Estimates, from a fitted model

For each compound: ML-estimated coefficient of thermal conductivity [W/m·K]; ML-estimated modulus of rigidity [GPa]; ML-estimated volume per atom [Å³]; ML-estimated characteristic Debye temperature [kelvin]
Y3DyCa4O10: 1.8, 66, 14.37, 488
Si2Ru: 17, 114, 13.81, 600
K4Mg3SrF12: 3.2, 37.4, 13.94, 469
tetragonal GaRbTe2 (I-42d): 1.3, 9.7, 36.0, 145
Ba0.8Sr0.2F2: 3.1, 26.9, 18.88, 296
ClGeTe3: 0.69, 11.6, 31.4, 164
Si2.8Ge0.2N3.71O0.22 (Fd-3m): 20, 156, 10.01, 981
S6SnTa3: 5.4, 44.5, 20.5, 264
Bi2Ba3Te6: 0.68, 18.2, 38.1, 165
Tl2Fe2SiPbS6: 0.71, 14.7, 23.8, 190
YPdSb0.9P0.1: 1.9, 43.9, 22.4, 279
LaSbTe2O: 1.2, 21.7, 27.0, 183
FeTi2RbO6: 2.8, 47.9, 13.44, 456
CoEuGe: 4.6, 35.3, 20.1, 233
CrTi2HO6: 3.3, 85, 9.98, 635
AsIn3: 13, 19.1, 25.5, 169
Ho2Zr2O7: 1.9, 92, 13.05, 516
Cu3NbTe3.93Y0.07: 3.0, 21.7, 25.9, 209
Zn4KSbAs2: 1.4, 15.6, 23.3, 199
cubic Ca0.89Zn0.11F2 (Fm-3m): 3.8, 39.2, 13.26, 478
Pb5Sb6S14: 0.8, 16.8, 25.1, 189
Ga2MgSiP4: 17, 43.9, 20.5, 431
GdYO3: 2.9, 73, 14.51, 438
ordered As2BeGe0.5Si0.5: 30, 57, 19.12, 429